compound, symmetry, system, functional, remark, (+/0) CTL above the VBM [eV]
barium copper selenide BaCu2Se2, "Pnma, No. 62", interstitial H atom, ML-DD-RSH-CAM, further charges may be stable, 0.63
cesium calcium phosphide CsCaP, "P4/nmm, No. 129", Cs-on-P antisite, ML-hybrid DFT (HSE06), further charges may be stable, 1.60
Zn4SeS3, "P-43m, No. 215", Al atom occupying a Zn lattice site, ML-r2SCAN with HSE06 band edges, further charges may be stable, 2.99
Hf2N2Se, P63/mmc, Nb on Hf's site, ML-r2SCAN with HSE06 band edges, further charges may be stable, 1.39
InTaO4 (indium orthotantalate), "I41md, No. 109", O vacancy defect, ML-DD-RSH-CAM, further charges may be stable, 4.04
Sc2(CN2)3, P63/mcm, C on N's site, ML-r2SCAN with HSE06 band edges, further charges may be stable, 1.09
Ba2V2SeO9, P-1, Se on Ba's site, ML-r2SCAN with HSE06 band edges, further charges may be stable, 2.09
sodium yttrium bismuth sulfide Na3YBi2S6, "C2/m, No. 12", S-on-Y antisite, ML-r2SCAN+rVV10 with HSE06 band edges, further charges may be stable, 0.70
lanthanum indium oxide La4In2O9, "Pm, No. 6", In-on-La antisite, ML-r2SCAN with HSE06 band edges, further charges may be stable, 0.81
Ir2SnSb4Te, "Pnnm, No. 58", Te-on-Ir antisite, ML-DD-RSH-CAM, further charges may be stable, 0.60
Sr2GeO4, P21/c, F on O's site, ML-r2SCAN with HSE06 band edges, further charges may be stable, 4.01
CdInSbTe, R3m, Nd on Cd's site, ML-r2SCAN+rVV10 with HSE06 band edges, further charges may be stable; 4f levels left out, 0.81
aluminum gallium phosphide AlGa3P4, "P-43m, No. 215", P-on-Ga antisite, ML-hybrid DFT (HSE06), further charges may be stable, 1.38
AgMg2AlSe4, I-42m, Mo on Mg's site, ML-hybrid DFT (HSE06), further charges may be stable, 1.21
Ta3N5, Cmcm, O on N's site, ML-hybrid DFT (HSE06), further charges may be stable, 2.28
KSc(SO4)2, "P-3m1, No. 164", N atom occupying an O lattice site, ML-r2SCAN with HSE06 band edges, further charges may be stable, 1.35